A fitted model's guesses (not calculations):

## Rb2SrBr5 [Cm]
ML-r2SCAN+U results
electron effective mass m_n* (density of states): 8 mₑ

## Ca2HCl2F [P-1]
ML-r2SCAN results
electron effective mass m_n* (density of states): 1.4 mₑ

## Mg3CdCl8 [R-3m]
ML-r2SCAN+rVV10 results
electron effective mass m_n* (density of states): 0.5 mₑ

## BiBr2InF8 [P2/m]
ML-r2SCAN results
electron effective mass m_n* (density of states): 1.9 mₑ

## K2SrCaF6 [Fm-3m]
ML-r2SCAN results
electron effective mass m_n* (density of states): 0.6 mₑ

## nesquehonite (MgCO3·3H2O)
ML-r2SCAN+rVV10 results
electron effective mass m_n* (density of states): 0.6 mₑ

## Na7InN4 [P-1]
ML-r2SCAN results
electron effective mass m_n* (density of states): 0.4 mₑ

## ScAs3S6 [P21/c]
ML-r2SCAN+rVV10 results
electron effective mass m_n* (density of states): 1.3 mₑ

## C13H13N3O5 [P21/m]
ML-r2SCAN+rVV10 results
electron effective mass m_n* (density of states): 8 mₑ

## Er5(RhO3)2F9 [C2/c]
ML-r2SCAN results
electron effective mass m_n* (density of states): 6 mₑ

## K5GaGe2 [P21/m]
ML-r2SCAN results
electron effective mass m_n* (density of states): 0.3 mₑ

## calcium tellurate (CaTeO4) [P2/c]
ML-r2SCAN results
electron effective mass m_n* (density of states): 0.5 mₑ

## Cu3VSe2N2 [Cmm2]
ML-r2SCAN results
electron effective mass m_n* (density of states): 4 mₑ

## CaVMoO6 [Cc]
ML-r2SCAN+U results
electron effective mass m_n* (density of states): 7 mₑ

## BeCrSnF6 [P1]
ML-r2SCAN+U+rVV10 results
electron effective mass m_n* (density of states): 2.5 mₑ

## MgHg(SeO4)2 [C2/m]
ML-r2SCAN results
electron effective mass m_n* (density of states): 0.5 mₑ

## Nb2Ni3Te8 [Pbam]
ML-r2SCAN results
electron effective mass m_n* (density of states): 1.2 mₑ

## BaRhCl3F3 [C2/m]
ML-r2SCAN results
electron effective mass m_n* (density of states): 11 mₑ

## Ca2ScMoO6 [P21/c]
ML-r2SCAN+U results
electron effective mass m_n* (density of states): 1.2 mₑ

## Fr3RbBr4 [Cmmm]
ML-r2SCAN+rVV10 results
electron effective mass m_n* (density of states): 0.3 mₑ

## RaCa2S3 [P-3m1]
ML-r2SCAN results
electron effective mass m_n* (density of states): 1.0 mₑ

## zirconium(IV) iodide (ZrI4) [C2/c]
ML-r2SCAN+rVV10 results
electron effective mass m_n* (density of states): 4 mₑ

## CuZnNp2O8 [Cmmm]
ML-r2SCAN results
electron effective mass m_n* (density of states): 5 mₑ

## TiAsNCl5 [C2]
ML-r2SCAN+U+rVV10 results
electron effective mass m_n* (density of states): 7 mₑ

## CsNa3Br4 [Cmmm]
ML-r2SCAN+rVV10 results
electron effective mass m_n* (density of states): 0.3 mₑ

## Rb2KSc3F12 [R-3m]
ML-r2SCAN results
electron effective mass m_n* (density of states): 10 mₑ

## Rb2KNaI4 [P2/m]
ML-r2SCAN+rVV10 results
electron effective mass m_n* (density of states): 0.3 mₑ

## RbPb2WF8 [Pnnm]
ML-r2SCAN+U results
electron effective mass m_n* (density of states): 0.6 mₑ

## Mg2Ti(CN2)N2 [R-3m]
ML-r2SCAN+rVV10 results
electron effective mass m_n* (density of states): 2.6 mₑ

## Ba2YGaO5 [Cmc21]
ML-r2SCAN+U results
electron effective mass m_n* (density of states): 0.4 mₑ

## Cs2KAl3F12 [P42/nnm]
ML-r2SCAN results
electron effective mass m_n* (density of states): 0.5 mₑ

## Cu2GaLuO2(PO4)2 [P21]
ML-r2SCAN results
electron effective mass m_n* (density of states): 15 mₑ